Estimates, from a fitted model

# ML-estimated energy gap [electron-volts]; ML-estimated optical dielectric constant
Tl₂SnSiBr₆, 2.50, 4.74
CaGa₂Se₂S₂, 3.22, 5.7
BaZnSiS₄, 4.25, 4.63
GaAs₀.₈₂Bi₀.₁₈, 0.53, 13.8
Ca₂BiBO₅, 3.64, 3.78
BiKOS, 1.70, 5.7
YPO₃, 5.69, 3.29
K₂PdBr₆ (potassium hexabromopalladate(IV)), 1.60, 4.89